Values estimated by a neural network.

Formula, Space group, System, Functional, Remark, Result
amorphous Pb83Hf17 oxide, -, -, ML-r²SCAN+rVV10, a learned potential made the glass, mass density (ρ) 8.3 g cm⁻³
Y10Fe2Ni3Ge20, P3m1, -, ML-r2SCAN meta-GGA, -, estimated energy gap 0.0 eV
a-Ta₀.₉La₀.₁O₂.₄–InGaP₂ interface, -, -, ML-r²SCAN with hybrid band edges, a learned potential made the glass; this method failed a lab check, conduction band discontinuity ΔEc (positive if higher in Ta₀.₉La₀.₁O₂.₄) 1.3 eV
PbF₂(111) covered by Mg(0001), -, -, ML-r²SCAN+rVV10 with HSE06 band edges, -, electron injection barrier 1.5 eV
monoclinic In₆Ga₂SeS₇, "Pm, no. 6", -, ML-r²SCAN and r²SCAN+rVV10, -, εs 13
interface between PdZn and InAlAs₂(001), -, -, ML-r²SCAN with HSE06 band edges, this method failed a lab check, electron injection barrier 0.6 eV
orthorhombic MgHg₂Se₃, "Imm2, no. 44", "As-on-Se substitution (As_Se), at the defect's most favorable μ limit", ML-r²SCAN+rVV10 with HSE06 band edges, further charges may be stable, energy of defect formation with the Fermi level at the gap centre 1.1 eV
rhombohedral Sc₃Ni₈Pd, "R3m, no. 160", -, ML-r2SCAN meta-GGA, -, estimated energy gap 0.0 eV
"amorphous silicon phosphorus zinc yttrium oxide (P/(Si+P+Zn+Y) = 0.4, Zn/(Si+P+Zn+Y) = 0.09, Y/(Si+P+Zn+Y) = 0.08)", -, -, ML-r²SCAN+rVV10, a learned potential made the glass, elastic modulus 58 GPa
Fr2ICl, R-3m, -, ML-r²SCAN and r²SCAN+rVV10, -, εs 5.3
trigonal Sr₃LuGa₃C₃O₁₅, "P3c1, no. 158", -, ML-r2SCAN meta-GGA, -, hole effective mass mh* 9 m_0
monoclinic Ca₂CrSbO₆, "P2₁/c, no. 14", "neutral Cr vacancy (V_Cr), at the Cr-rich extreme", ML-r²SCAN+U, -, defect formation enthalpy ΔHf 8.5 eV
hexagonal Sm₂MgSi₂, "P6̄m2, no. 187", -, ML-r2SCAN meta-GGA, without LO-TO splitting, top zone-centre optical mode 345 1/cm
YPd2GaSi, P4/nmm, -, ML-r2SCAN meta-GGA, -, estimated energy gap 0.0 eV
β-gallia-structured Ga₂O₃(010) covered by Ir(111), -, -, ML-r²SCAN+rVV10, this method failed a lab check, W_sep 2.1 J/m2
monoclinic Al₂GaRe₄P₁₃, "Cc, no. 9", -, ML-r2SCAN meta-GGA, -, electron effective mass 0.9 m_0
cubic CaBi₂Te₄, "Fd3̄m, no. 227", Te-on-Bi antisite (Te_Bi), ML-r²SCAN with HSE06 band edges, further charges may be stable, (0/-1) thermodynamic transition level above the valence band edge 1.0 eV
hexagonal Fe₄Co₉Ni₁₂Pd₂, "P6̄m2, no. 187", -, ML-r2SCAN meta-GGA, -, compression modulus 209 GPa
(121)-oriented tetragonal Au₂Ga₃ surface, "P4/m, no. 83", -, ML-r2SCAN meta-GGA, -, WF 4.4 eV
(100)-oriented orthorhombic aluminum molybdate surface, "Pbcn, no. 60", -, ML-r2SCAN meta-GGA, -, ionization potential (IP) 8.4 eV
La2YCo3Ni2Au, Amm2, -, ML-r2SCAN meta-GGA, -, plasma frequency ωp 2.0 eV
amorphous Sn23S77, -, -, ML-r²SCAN+rVV10, a learned potential made the glass, per-atom formation energy -0.2 eV atom⁻¹
(010)-oriented orthorhombic MgZn₇In₈Al₈O₃₂ surface, "Fmm2, no. 42", from the bulk band edges, ML-HSE06 hybrid DFT, -, ionization potential (IP) 8.0 eV
Al, Fm-3m, dilute Nb solute, ML-r2SCAN meta-GGA, -, enthalpy of solution from the pure element -1.1 eV